Calculated results with some random noise added

We ran approximate hybrid DFT (HSE06) on Ta_{Hf}-N_{O} in monoclinic hafnia and found that its association energy (positive means attraction) for neutral pair from neutral constituents is 3.8 eV.